Properties predicted by machine learning for materials that may not exist (not first-principles results):

| crystal | space group | system | functional | remark | result |
|---|---|---|---|---|---|
| S5 Se5 V2 W3 | Pnn2 | - | ML-HSE06 | - | estimated E_g 0.88 eV |
| La0.5Bi0.5ScO3/K0.5Ag0.5TaO3 on BaSnO3(001) | - | - | an ML model of a dielectric-dependent hybrid + SOC | this method failed a lab check | CBO (K0.5Ag0.5TaO3 − La0.5Bi0.5ScO3) -0.84 eV |
| Ag2 Ba1 Ge1 S4 | Pna2_1 | - | ML-r2SCAN | without LO-TO splitting | top zone-centre optical mode 404 cm⁻¹ |
| AlVO4 | I-4 | - | ML-r2SCAN | - | G 11.4 GPa |
| RbSmO2(0001)/strontium pyrotantalate (010) heterointerface | - | - | ML-r²SCAN+rVV10 with HSE06 band edges | 4f levels left out | VBO (RbSmO2 − Sr2Ta2O7) 3.36 eV |
| B14 Cd3 Ir14 Lu1 Mg7 | I-4m2 | - | ML-r2SCAN | - | G 82 GPa |
| tantalum(110)–rutile-type magnesium fluoride (101) interface | - | - | ML-r²SCAN+rVV10 with HSE06 band edges | - | n-SBH 2.82 eV |
| As1 La2 Pd1 | Cmcm | - | ML-r²SCAN+rVV10 | - | formation energy per atom -1.26 eV/atom |
| Ag2 Si1 Te3 | Pnma | temperature: 300 | ML-r²SCAN+rVV10 | - | isotropic average of the lattice thermal conductivity tensor at 300 K without isotopic disorder (phonon Boltzmann equation, r2SCAN meta-GGA) 0.41 W/mK |
| Al1 Lu1 Pd1 | Pnma | neutral aluminum monovacancy (V_{Al}), Al-rich | ML-r2SCAN | - | defect formation enthalpy ΔH_f 2.11 eV |
| tantalum(110)–W-terminated CuAl2-type ditungsten boride (001) interface | - | - | ML-r²SCAN+rVV10 | this method failed a lab check | work of separation 5.77 J/m^2 |
| Fm-3m PtSn2(111) on Pnma ScAlO3(110) | - | - | ML-r²SCAN+rVV10 with HSE06 band edges | this method failed a lab check | n-SBH 2.70 eV |
| As2 In2 Sr3 | C2/m | - | ML-r2SCAN | - | Drude plasma frequency 2.34 eV |
| Cd1 Ga1 Hf1 O1 S4 | C222_1 | - | ML-r²SCAN+U | without LO-TO splitting | top zone-centre optical mode 583 cm⁻¹ |
| Ce1 Cu2 Ge8 Zn6 Zr3 | I4/mmm | (105) facet | ML-r2SCAN | - | work function Φ 4.23 eV |
| indium antimonide (110)/silicon(100) heterointerface | - | - | ML-r²SCAN+rVV10 with HSE06 band edges | - | VBO (InSb − Si) 0.22 eV |